crystal, method, remark, φBp [eV]
"VGe2 on Si(001), with segregated S", ML-r2SCAN with HSE06 band edges, this method failed a lab check, 0.64
PtSb on GaN(10-10), ML-r2SCAN with HSE06 band edges, this method failed a lab check, 1.91
Y3Si5–c-BN(001) interface, ML-r2SCAN with HSE06 band edges, this method failed a lab check, 2.64
Ti3Pt–c-BN(110) interface, ML-r2SCAN with HSE06 band edges, this method failed a lab check, 2.59
YTe–SiGe(100) interface, ML-r2SCAN with HSE06 band edges, this method failed a lab check, 0.47
VSb2–α-Ga2O3(11-20) interface, ML-r2SCAN with HSE06 band edges, this method failed a lab check, 3.74
TiSe–In2AsP(001) interface, ML-r2SCAN with HSE06 band edges, this method failed a lab check, 0.75
RhSn2–AlP(001) interface, ML-r2SCAN with HSE06 band edges, this method failed a lab check, 1.43
TiZn2 on AlN(10-10), ML-r2SCAN with HSE06 band edges, this method failed a lab check, 3.11
NbO on AlP(001), ML-r2SCAN with HSE06 band edges, this method failed a lab check, 1.50
PdSi on AlN(10-10), ML-r2SCAN with HSE06 band edges, this method failed a lab check, 3.07
NiZn–AlP(110) interface, ML-r2SCAN with HSE06 band edges, this method failed a lab check, 1.54
"RhPb–Si(110) interface, with Bi segregation", ML-r2SCAN with HSE06 band edges, this method failed a lab check, 0.60
Hf2Si–6H-SiC(000-1) interface, ML-r2SCAN with HSE06 band edges, this method failed a lab check, 1.99
Ti5Ge3–β-Ga2O3(010) interface, ML-r2SCAN with HSE06 band edges, this method failed a lab check, 4.08
TiN–Si(110) interface, ML-r2SCAN with HSE06 band edges, this method failed a lab check, 0.57
WSi2–ZnO(0001) interface, ML-r2SCAN with HSE06 band edges, this method failed a lab check, 2.98
ScPd–F-terminated diamond(110) interface, ML-r2SCAN with HSE06 band edges, this method failed a lab check, 4.63
Ta2C–InAs(100) interface, ML-r2SCAN with HSE06 band edges, this method failed a lab check, 0.68
"Ti2In5–Si(100) interface, with Be segregation", ML-r2SCAN with HSE06 band edges, this method failed a lab check, 0.65
Yb3Si5 on SiGe(001), ML-r2SCAN with HSE06 band edges, this method failed a lab check, 0.64
NiSi–CdTe(110) interface, ML-r2SCAN with HSE06 band edges, this method failed a lab check, 1.02
ScNiSi–4H-SiC(0001) interface, ML-r2SCAN with HSE06 band edges, this method failed a lab check, 1.88
Au3Zn–AlGaN2(0001) interface, ML-r2SCAN with HSE06 band edges, this method failed a lab check, 2.44